Machine-learning estimates for real and hypothetical materials:

compound; space group; case; method; remark; result
ZrGe3Te2O12; P2_1, No. 4; (001) surface; ML-r2SCAN meta-GGA; -; surface energy 0.63 J/m²
SrZn2N2 (strontium zinc nitride); C2/m, No. 12; (100) surface; ML-r2SCAN+rVV10; -; surface energy 1.08 J/m²
amorphous In2O3–1L WS2 interface; -; -; ML-r2SCAN with hybrid band edges; "a learned potential made the glass; this method failed a lab check"; electron barrier -1.35 eV
Ba3CoP2O9; P-3m1, No. 164; (01-12) surface; ML-r2SCAN meta-GGA; -; ionization energy 4.04 eV
Ga0.875In0.125P–In0.25Al0.75As0.3125P0.6875 heterointerface on GaAs(110); -; -; ML-HSE06 + SOC; this method failed a lab check; electron barrier from the first layer into the second -0.11 eV
MoSi2(110)/1L GaTe junction; -; -; ML-r2SCAN+rVV10; -; unrelaxed work of separation 0.81 J/m²
Hf-Rh-Cr compound Hf2RhCr; P4/mmm, No. 123; (114) surface; ML-r2SCAN meta-GGA; -; work function 3.80 eV
NiC2; P-1; -; ML-r2SCAN meta-GGA; -; phonon-limited resistivity at 300 K 18.6 μΩ cm
Zr-Ti-Pt-Sn compound ZrTiPt2Sn2; Pm, No. 6; -; ML-r2SCAN meta-GGA; -; hole mass 1.11 m_e
BeMoO4 (beryllium molybdate); P2/c, No. 13; (010) surface; ML-r2SCAN meta-GGA; -; ionization energy 7.84 eV
Ca6Au2N; C2/m; -; ML-r2SCAN meta-GGA; -; bulk modulus 36.4 GPa
FeCrO4 (iron(II) chromate); I4_1md, No. 109; -; ML-r2SCAN+U+rVV10; -; bulk modulus 221 GPa
Ba(110)/B-type pentoxide-type Ta2O5(100); -; -; ML-r2SCAN+rVV10 with HSE06 band edges; -; electron barrier 0.38 eV
Ba5La7Ce14TaGe7N40; P-1, No. 2; -; ML-r2SCAN meta-GGA; -; electron effective mass 27.2 electron masses
Sn; I41/amd; dilute Ti solute; ML-r2SCAN meta-GGA; -; heat of solution from its element 0.63 eV
Ba-Mg-Zn compound Ba3Mg7Zn4; C2/m, No. 12; -; ML-r2SCAN meta-GGA; -; plasma frequency 3.13 eV
β-Al0.75Ga1.25O3/β-Al1.5Ga0.5O3 on β-Al1.25Ga0.75O3(001); -; -; an ML model of a dielectric-dependent hybrid + SOC; this method failed a lab check; electron barrier from the first layer into the second 0.71 eV
SrPdAlSi2; I-4m2; neutral Si vacancy, Si-rich; ML-r2SCAN meta-GGA; -; formation energy 1.45 eV
MgZnCo2O4 (magnesium zinc cobalt oxide); R3, No. 146; -; ML-G0W0 with spin-orbit coupling; -; predicted band gap 2.37 eV
a-Al-Hf-Mg-Si-O-N (cation ratio Al:Hf:Mg:Si = 64:16:13:7, N/(N+O) = 0.35); -; -; ML-r2SCAN+rVV10; a learned potential made the glass; Young's modulus 167 GPa
NaHF2(01-12) [R-3m]/RbHoSe2(10-14) [R-3m]; -; -; ML-r2SCAN+rVV10; this method failed a lab check; work of separation 0.42 J/m²
Pt2Sn3/O-terminated diamond(110) Schottky contact; -; -; ML-r2SCAN with HSE06 band edges; this method failed a lab check; electron barrier 3.64 eV
a-Sb–Te–Se–S (15 at.% Sb, 11 at.% Te, 58 at.% Se and 16 at.% S); -; -; ML-r2SCAN+D3; a learned potential made the glass; predicted gap without tail states 1.18 eV
Sc2BiTe3 (scandium bismuth telluride); P-4m2, No. 115; (110) surface; ML-r2SCAN+rVV10; -; work function 4.34 eV